# Machine-learning estimates for materials that may not exist (not calculations)

At the ML model of a dielectric-dependent hybrid + SOC level, the junction between β-Al0.75In0.5Ga0.75O3 and β-Al0.25In0.25Ga1.5O3, coherently strained to (001)-oriented β-In0.25Ga1.75O3 (remark: this method failed a lab check) shows a conduction band offset Ec(β-Al0.25In0.25Ga1.5O3) − Ec(β-Al0.75In0.5Ga0.75O3) of -0.09 eV.
According to an ML model of a dielectric-dependent hybrid + SOC, the junction between PbZr0.75Sn0.25O3 and BiScO3, coherently strained to (001)-oriented LaInO3 (remark: this method failed a lab check) has a conduction band offset Ec(BiScO3) − Ec(PbZr0.75Sn0.25O3) of -0.12 eV.
According to an ML model of a dielectric-dependent hybrid + SOC, the junction between PbHfO3 and NaNbO3, coherently strained to (001)-oriented SrTiO3 (remark: this method failed a lab check) has a conduction band offset Ec(NaNbO3) − Ec(PbHfO3) of -0.60 eV.
At the ML model of a dielectric-dependent hybrid + SOC level, the junction between Ba0.5Sr0.5Zr0.25Ti0.75O3 and Sr0.5Pb0.5Sn0.75Ge0.25O3, coherently strained to (001)-oriented LaGaO3 (remark: this method failed a lab check) shows a conduction band offset Ec(Sr0.5Pb0.5Sn0.75Ge0.25O3) − Ec(Ba0.5Sr0.5Zr0.25Ti0.75O3) of -0.05 eV.
At the ML model of a dielectric-dependent hybrid + SOC level, the junction between CaZrO3 and SrHf0.25Ge0.75O3, coherently strained to (001)-oriented CaZrO3 (remark: this method failed a lab check) shows a conduction band offset Ec(SrHf0.25Ge0.75O3) − Ec(CaZrO3) of -1.51 eV.
According to an ML model of a dielectric-dependent hybrid + SOC, β-AlIn0.25Ga0.75O3/β-Al0.5In0.25Ga1.25O3 on β-Al0.75Ga1.25O3(001) (remark: this method failed a lab check) has a conduction band offset Ec(β-Al0.5In0.25Ga1.25O3) − Ec(β-AlIn0.25Ga0.75O3) of -0.36 eV.
At the ML model of a dielectric-dependent hybrid + SOC level, the junction between β-Al0.75In0.5Ga0.75O3 and β-(In0.125Ga0.875)2O3, coherently strained to (010)-oriented β-AlLuO3 (remark: this method failed a lab check) shows a conduction band offset Ec(β-In0.25Ga1.75O3) − Ec(β-Al0.75In0.5Ga0.75O3) of -0.17 eV.
According to an ML model of a dielectric-dependent hybrid + SOC, β-Al0.75Ga1.25O3/β-Al1.25In0.25Ga0.5O3 on β-Al0.5In0.5GaO3(010) (remark: this method failed a lab check) has a conduction band offset Ec(β-Al1.25In0.25Ga0.5O3) − Ec(β-Al0.75Ga1.25O3) of 0.02 eV.
According to an ML model of a dielectric-dependent hybrid + SOC, SrSnO3/Ba0.5Sr0.5TiO3 on AgTaO3(001) (remark: this method failed a lab check) has a conduction band offset Ec(Ba0.5Sr0.5TiO3) − Ec(SrSnO3) of -0.31 eV.
At the ML model of a dielectric-dependent hybrid + SOC level, the junction between β-Al0.25In0.25Ga1.5O3 and β-Al0.5In0.5GaO3, coherently strained to (−201)-oriented β-Ga2O3 (remark: this method failed a lab check) shows a conduction band offset Ec(β-Al0.5In0.5GaO3) − Ec(β-Al0.25In0.25Ga1.5O3) of -0.01 eV.
According to an ML model of a dielectric-dependent hybrid + SOC, La0.5Bi0.5Al0.75Sc0.25O3/KTa0.75Nb0.25O3 on BaSnO3(001) (remark: this method failed a lab check) has a conduction band offset Ec(KTa0.75Nb0.25O3) − Ec(La0.5Bi0.5Al0.75Sc0.25O3) of -0.91 eV.
According to an ML model of a dielectric-dependent hybrid + SOC, the junction between β-Al1.25In0.25Ga0.5O3 and β-(Al0.75In0.25)2O3, coherently strained to (001)-oriented β-Al0.75Ga1.25O3 (remark: this method failed a lab check) has a conduction band offset Ec(β-Al1.5In0.5O3) − Ec(β-Al1.25In0.25Ga0.5O3) of 0.11 eV.